ML-r2SCAN+rVV10 with HSE06 band edges gives AgMg(110) on LiGaO2(100) (β-NaFeO2 structure) an electron injection barrier of 1.2 eV.
ML-r2SCAN+rVV10 with HSE06 band edges predicts that a Nb(110) coating on Y2Si2O7(111) (thortveitite structure) has an electron injection barrier of 1.9 eV.
ML-r2SCAN+rVV10 with HSE06 band edges gives a Tl(0001) coating on HfO2(101) (tetragonal zirconia structure) an electron injection barrier of 1.7 eV.
ML-r2SCAN+rVV10 with HSE06 band edges predicts that a Ce(001) coating on ZnO(10−10) (wurtzite structure) has an electron injection barrier of -0.4 eV.
ML-r2SCAN+rVV10 with HSE06 band edges gives an Au(111) coating on KBr(110) (rock salt structure) an electron injection barrier of 3.1 eV.
ML-r2SCAN+rVV10 with HSE06 band edges gives a Cu(001) coating on ThO2(110) (fluorite structure) an electron injection barrier of 3.0 eV.
ML-r2SCAN+rVV10 with HSE06 band edges predicts that Pd(111) on MgTiO3(0001) (ilmenite structure) has an electron injection barrier of 2.8 eV.
ML-r2SCAN+rVV10 with HSE06 band edges predicts that a Pt(001) coating on Si-terminated La2SiO5(010) (X1 oxyorthosilicate structure) has an electron injection barrier of 3.1 eV.
ML-r2SCAN+rVV10 with HSE06 band edges predicts that Sb(0001) on MgO(001) (rock salt structure) has an electron injection barrier of 4.5 eV.
ML-r2SCAN+rVV10 with HSE06 band edges gives a Ni(001) coating on BaO(001) (rock salt structure) an electron injection barrier of 1.1 eV.
ML-r2SCAN+rVV10 with HSE06 band edges gives an Y(0001) coating on LaScO3(001) (orthorhombic perovskite structure) an electron injection barrier of 1.2 eV.
ML-r2SCAN+rVV10 with HSE06 band edges predicts that AgMg(110) on BaO-ended BaSnO3(001) (cubic perovskite structure) has an electron injection barrier of -0.4 eV.